Approximate values from a learned model:

When Hf4CuSi4 on 6H-SiC(000-1) is calculated with ML-r2SCAN with HSE06 band edges (remark: this method failed a lab check), the n-type SBH is 0.91 eV. When P2/c YTaO4(010) on I-42m Cu2ZnSiTe4(110) is calculated with ML-r2SCAN+rVV10 with HSE06 band edges, the ΔEv (film relative to the substrate) is -3.80 eV. We ran ML-r2SCAN+rVV10 with HSE06 band edges on the scandium oxide (100)/molybdenum diselenide (0001) heterojunction and found that its ΔEv (film relative to the substrate) is -1.52 eV. We ran ML-r2SCAN+rVV10 with HSE06 band edges on Ni on Mg's site in Mg3HgTe4 [P-43m] (remark: further charges may be stable) and found that its (+/0) defect level above the top of the valence band is 0.32 eV. When As1 Cu4 F2 P1 [P-1] is calculated with ML-r2SCAN+rVV10, the bulk modulus is 70 GPa. When cesium strontium fluoride (CsSrF3) [P2_1] is calculated with ML-DFT (r2SCAN) (remark: without LO-TO splitting), the maximum zone-center phonon frequency (no LO-TO splitting) is 389 cm-1. We ran ML-DFT (r2SCAN) on Hf3Bi/zirconia, interfacial oxygen 4.5 nm⁻² (remark: a learned potential made the glass) and found that its unrelaxed work of separation is 3.66 J/m2. We ran ML-hybrid DFT (HSE06) on Li6NbSe4Br3 [R3] and found that its predicted band gap is 3.08 eV. We ran ML-hybrid DFT (HSE06) on Ba1 Nb2 O11 V2 [P2_1/c] and found that its optical dielectric constant is 4.26. When Eu substituting for Zn in As1 Ga1 N4 Zn2 [I-4] is calculated with ML-r2SCAN with HSE06 band edges (remark: further charges may be stable), the (+/0) defect level above the top of the valence band is 1.75 eV. When Al4 As6 Ba1 Si1 [P-42_1m] is calculated with ML-DFT (r2SCAN), the formation energy is -0.63 eV/atom. We ran ML-DFT (r2SCAN) on K1 Li1 Na1 Np1 S4 [P-1] and found that its εs is 12.8. When strontium magnesium manganese telluride (SrMg2MnTe4) [I4/mmm] is calculated with ML-DFT (r2SCAN), the formation energy is -1.05 eV/atom. When rubidium yttrium oxide (RbYO2) [Pc] is calculated with ML-r2SCAN and r2SCAN+rVV10, the εs is 12.6. We ran ML-r2SCAN+rVV10 with HSE06 band edges on gallium arsenide (110) contacted by hexagonal niobium nitride (10-10) (remark: this method failed a lab check) and found that its n-type SBH is 0.66 eV. When a Bi6 Se1 Te2(20-1) slab [C2/m] is calculated with ML-r2SCAN+rVV10, the workfunction is 4.27 eV. We ran ML-DFT (r2SCAN) on Cr3 Ni11 Pd3 Pt1 Zn2 [I-4m2] and found that its formation energy is -0.05 eV/atom. When crystalline CoRuN2/zirconia is calculated with ML-DFT (r2SCAN) (remark: a learned potential made the glass; this method failed a lab check), the Φm,eff is 4.32 eV. When gold titanium oxide (Au2TiO5) [Cmc2_1] is calculated with ML-DFT (r2SCAN), the εs is 10.5. We ran ML-r2SCAN+rVV10 on the (0001) surface of Nb4SnC2P [P-6m2] and found that its workfunction is 5.10 eV. When potassium lithium niobium selenide (K2LiNbSe4) [Fddd] is calculated with ML-HSEsol, the optical dielectric constant is 4.19. We ran ML-r2SCAN+rVV10 on calcium oxide (100) with a palladium(II) selenide (001) overlayer (remark: this method failed a lab check) and found that its W_sep is 0.86 J/m2. We ran ML-DFT (r2SCAN) on YPd3Rh2 intermetallic [Cmmm] and found that its shear modulus is 67 GPa. When Sr3Y3Mg2Zr2F27 [P21/c] is calculated with ML-DFT (r2SCAN), the effective mass of holes is 32 m0.